Properties predicted by machine learning for materials that may not exist:

Within ML-r²SCAN+rVV10, HgGa2S2 (space group R-3m, #166) is found to have a hole eff. mass (ab plane) of 1.19 m_0. Within ML-r²SCAN+U, neodymium zirconium oxide (space group I41/a, #88) is found to have a hole eff. mass (ab plane) of 2.68 m_0. Within ML-r²SCAN+rVV10, Bi2SnSe4 (space group R-3m, #166) is found to have a hole eff. mass (ab plane) of 0.293 m_0. KRb4Br5 (space group I4/m) was studied in ML-r²SCAN+rVV10, where its hole eff. mass (ab plane) equals 4.4 m_0.